Estimates, from a fitted model

Columns: ML-estimated band gap [eV]; ML-estimated heat of formation [eV/atom]; ML-estimated electronic permittivity; ML-estimated Debye temperature Θ_D [K]
Mg$_{1.16}$Ti$_{0.84}$N$_{2}$: 2.11 -1.44 7.9 725
Cs$_{2}$La$_{2}$Sb$_{2}$Se$_{9}$: 1.62 -1.19 6.8 156
Cu$_{2}$Hg$_{0.4}$Mg$_{0.6}$SnS$_{4}$: 1.23 -0.59 7.4 269
AuS$_{2}$Tl$_{3}$: 1.32 -0.31 9 105
ClF (chlorine monofluoride): 3.67 -0.50 2.9 167
CeRb$_{2}$Pt$_{2}$S$_{7}$: 1.39 -1.08 6.4 193
Ti0.93Bi0.07O2: 3.12 -3.15 6.1 622
LaGd$_{3}$Cd$_{9}$S$_{13}$Cl$_{4}$: 2.54 -1.45 5.8 234
Rb$_{2}$Be$_{3}$Nb$_{4}$O$_{14}$: 3.74 -2.82 3.9 443
Nd(GaS$_{2}$)$_{3}$: 2.67 -1.33 6.1 294
Bi0.5Sr0.5FeO2.92: 1.77 -1.93 6.4 386
BiClO$_{0.92}$S$_{0.08}$ [P4/nmm, tetragonal]: 2.93 -1.31 6.0 201
CsSn0.98Mg0.02I2Br: 1.41 -1.14 6.4 123
Ti$_{0.962}$Ga$_{0.038}$O$_{2}$: 3.27 -3.24 6.0 712
TiSeO: 0.51 -2.18 10 298
B$_{3}$TbCd$_{4}$O$_{10}$: 3.71 -2.29 3.4 370
ZnO$_{3}$: 3.70 -0.66 3.3 411
Cs$_{0.88}$Rb$_{0.12}$PbI$_{3}$: 1.85 -1.06 5.1 102
CsCeS$_{3}$: 2.26 -1.78 5.2 214
Si$_{3}$Al$_{4}$: 0.95 -0.04 18 502
NaTbSe$_{2}$: 2.96 -1.92 5.4 245
O5Pr2SrZn [I4/mcm]: 4.48 -3.15 4.3 396
PdS$_{0.95}$Se$_{0.05}$ [P4$_{2}$/m, tetragonal]: 0.97 -0.39 16 280
CsHoSe$_{4}$Ti: 1.14 -1.66 6.2 168